compound	space group	functional	ρ(300 K) [μΩ·cm]
Sc₄S₉N₃	Cmmm	ML-DFT (r2SCAN)	59
Ba₂In₃GaAl₄	C2/m	ML-DFT (r2SCAN)	32.5
Au₂Zn₃	Fdd2	ML-DFT (r2SCAN)	13.8
Mg₃Zn₃InPdAu₁₂	P3̄m1	ML-DFT (r2SCAN)	11.8
Ta₃Cr	P4/mmm	ML-DFT (r2SCAN)	15.8
Li₂Mg	P6₃/m	ML-DFT (r2SCAN)	10.5
Nb₂CuSi₂	P4̄m2	ML-DFT-PBEsol	33.8
monoclinic Pt₃Si	-	ML-DFT (r2SCAN)	30.0